Estimates from a network trained on simulations for materials that may not exist (not simulated directly)

[ML-r2SCAN] Ba2MgNi3In4 (P-4m2, #115): plasma frequency = 3.8 eV
[ML-r2SCAN] Zn11Cd6InSe6S12 (P21, #4): predicted bandgap = 0.1 eV
[ML-r2SCAN] Y4Al6NiPd7 (Cmce, #64): predicted bandgap = 0.0 eV
[ML-r²SCAN+U] LiGaTiGeO6 (Cm, #8): G = 73 GPa
[ML-r2SCAN] YV3O9 (P21/m, #11): static k value = 12
[ML-HSE06 + SOC] Ga0.625In0.375As/Al0.875Ga0.125As0.625Sb0.375 heterojunction on a (110) InP substrate (remark: this method failed a lab check): conduction band offset ΔEc (positive if lower in In0.375Ga0.625As) = 0.9 eV
[ML-HSE06] Bi2Mo5S18 (C2, #5): predicted bandgap = 1.9 eV
[ML-r²SCAN with hybrid band edges] Si/a-Hf0.6Ti0.4O1.45N0.36 interface (remark: a learned potential made the glass; this method failed a lab check): conduction-edge offset (Hf0.6Ti0.4O1.45N0.36 relative to Si) = 0.4 eV
[ML-r2SCAN] BaLaAlTiO6 (P42/mmc, #131): predicted bandgap = 3.0 eV
[ML-r²SCAN+D3] amorphous germanium-arsenic-sulfur (18 at.% Ge, 21 at.% As and 61 at.% S) (remark: a learned potential made the glass): per-atom formation energy = -0.2 eV per atom
[ML-r²SCAN+rVV10] Hf2O3S (P4/nmm, #129): predicted bandgap = 2.4 eV
[ML-r2SCAN] a-ZrO2–La3Zr interface (remark: a learned potential made the glass; this method failed a lab check): EWF = 3.6 eV
[ML-PBEsol] HoRhSb(103) slab (Pnma, #62): WF = 3.8 eV
[ML-r2SCAN] Cs2KPbF6 (Fm-3m, #225) (remark: without LO-TO splitting): top zone-centre optical mode = 422 cm-1
[ML-r2SCAN] ZrTa17Mn3Ru15 (Pmmm): plasma frequency = 3.5 eV
[ML-r²SCAN+D3] amorphous germanium-silicon-arsenic-tellurium-sulfur (21 at.% Ge, 15 at.% Si, 26 at.% As, 27 at.% Te and 11 at.% S) (remark: a learned potential made the glass): predicted gap without tail states = 1.2 eV
[ML-r²SCAN with hybrid band edges] GaP/a-Al2Ge2O7 interface (remark: a learned potential made the glass; this method failed a lab check): conduction-edge offset (Al2Ge2O7 relative to GaP) = 0.9 eV
[ML-r2SCAN] amorphous Si54Al46 oxynitride with 21% N (remark: a learned potential made the glass): per-atom formation energy = -2.5 eV per atom
[ML-r2SCAN] Ni8Pt3Rh12Au4 (Pmmn, #59): plasma frequency = 4.1 eV
[ML-r2SCAN] barringerite (diiron phosphide), (20-21) surface: WF = 4.5 eV
[ML-r²SCAN+rVV10 with HSE06 band edges] BeF2 (10-10)/LiI (110) interface: valence band offset ΔEv (positive if lower in LiI) = -5.7 eV
[ML-r²SCAN+rVV10] amorphous Sn7In5S84Te4 (remark: a learned potential made the glass): elastic modulus = 15 GPa
[ML-r2SCAN] film of MoRh3 on AlN (0001): specific interface energy γi = 2.3 J m-2
[ML-r²SCAN+rVV10] a-Al-Bi-Si-O (cation ratio Al:Bi:Si = 49:35:16) (remark: a learned potential made the glass): elastic modulus = 81 GPa